These calculated values have been blurred a little, so none is exact.

The E_bind for neutral pair from neutral constituents (energy released on pairing) obtained with approximate HSE06 for a defect pair of Al-site Si and O-site N in rhombohedral LaAlO3 is about 3.4 eV.
For a vacancy of Si next to interstitial H in β-Si3N4 (P63/m) (remark: the host may rearrange around v_Si–H_i(0); v_Si can rearrange into a lower defect), the E_bind for neutral pair from neutral constituents (energy released on pairing) expected from approximate HSE06 is 5.69 eV.
For a system consisting of a defect pair of an In monovacancy and a P-on-In antisite in zinc-blende InP (F-43m) (remark: P_In–v_In can rearrange into a lower defect; v_In(0) can rearrange into a lower defect; the host may rearrange around v_In(0); v_In can rearrange into a lower defect), the approximate HSE06 E_bind for neutral pair from neutral constituents (energy released on pairing) is 2.31 eV.
Property: E_bind for neutral pair from neutral constituents (energy released on pairing); system: a defect pair of O-site N and O-site N in ordered Hf0.5Zr0.5O2 (Pc, alloy in an ordered configuration); approximate HSE06 value: 1.6 eV.
With approximate HSE06, the E_bind for neutral pair from neutral constituents (energy released on pairing) for a defect pair of an O monovacancy and Zr-site Al in ordered Hf0.5Zr0.5O2 (Pc, alloy in an ordered configuration) is about 3.8 eV.
At the approximate HSE06 level, the E_bind for neutral pair from neutral constituents (energy released on pairing) for C on O's site next to C on O's site in β-Ga2O3 (C2/m) is about 2.4 eV.
Result for Ti on In's site next to interstitial O in bixbyite In2O3 (Ia-3), approximate HSE06 level, E_bind for neutral pair from neutral constituents (energy released on pairing): 0.60 eV.
We consider Al on Ge's site next to interstitial H in rutile GeO2 (P42/mnm), for which the approximate HSE06 E_bind for neutral pair from neutral constituents (energy released on pairing) is about 4.37 eV.
The E_bind for neutral pair from neutral constituents (energy released on pairing) for an oxygen divacancy in rutile (TiO2) (remark: sensitive to the host's soft mode), according to approximate HSE06, is -0.1 eV.
Evaluating the E_bind for neutral pair from neutral constituents (energy released on pairing) for a defect pair of a N monovacancy and N-site O in wurtzite GaN (P63mc) with approximate HSE06 gives 0.8 eV.
Checked the approximate HSE06 E_bind for neutral pair from neutral constituents (energy released on pairing) for a defect pair of Al-site Si and O-site C in α-Al2O3 (R-3c) and got 5.31 eV.
The approximate HSE06 data give the E_bind for neutral pair from neutral constituents (energy released on pairing) for a defect pair of a Si monovacancy and Si-site Sn in α-quartz SiO2 (P3221) (remark: Sn_Si–v_Si(0) may not be converged; Sn_Si–v_Si can rearrange into a lower defect) as 1.55 eV.
Next is P on S's site next to Ti on Mo's site in 2H-MoS2 (P63/mmc), where approximate HSE06 puts the E_bind for neutral pair from neutral constituents (energy released on pairing) at -0.17 eV.
